At the ML-r2SCAN level, Pd4Zn (space group Fdd2) shows an interband ε2 averaged over 800–2500 nm of 51.3.

At the ML-r2SCAN level, ThTa2Ti2In4Pd16 (space group I4/m) shows an interband ε2 averaged over 800–2500 nm of 38.1.

According to ML-r2SCAN, Y2Zn9Co2Cu9Pd2 (space group R-3m) has an interband ε2 averaged over 800–2500 nm of 57.8.

At the ML-r2SCAN level, Y2MnPd9 (space group P4/mmm) shows an interband ε2 averaged over 800–2500 nm of 24.2.

At the ML-r2SCAN+rVV10 level, RuSnSe2 (space group I4/mcm) shows an interband ε2 averaged over 800–2500 nm of 14.8.

According to ML-r2SCAN+rVV10, Y4BiTeS2 (space group P2/m) has an interband ε2 averaged over 800–2500 nm of 17.7.

At the ML-r2SCAN level, Sr2PdZnN (space group P21/m) shows an interband ε2 averaged over 800–2500 nm of 8.7.

According to ML-r2SCAN, Zr3Sc3Al6Zn4PtRh (space group Pm) has an interband ε2 averaged over 800–2500 nm of 34.2.

According to ML-r2SCAN, Ca4GaRu4O7 (space group R-3) has an interband ε2 averaged over 800–2500 nm of 13.4.

According to ML-r2SCAN, Ir2Pt2Cu (space group P-3m1) has an interband ε2 averaged over 800–2500 nm of 79.1.

At the ML-r2SCAN level, Cu3Ni9B8Pd4 (space group R3c) shows an interband ε2 averaged over 800–2500 nm of 40.4.

According to ML-r2SCAN, GdHf2PaAl3V2 (space group P4/mbm) has an interband ε2 averaged over 800–2500 nm of 35.3.